Machine-learning estimates for materials that may not exist

ML-HSE06 run on ZnP₂O₆ [C2/m, monoclinic], Cr_Zn center (remark: further charges may be stable) finished: trap level Et − Ev (+/0) = 3.2 eV